Values estimated by a neural network for possibly hypothetical materials (not first-principles results):

With ML-r²SCAN, we obtain for Ta2RuPdC in P4/mmm a reflectance (λ = 633 nm) of 51.5 %. Calculations on MnAl2Ru in P4/mmm with ML-r²SCAN yield a spin polarisation at the Fermi level of -14 %.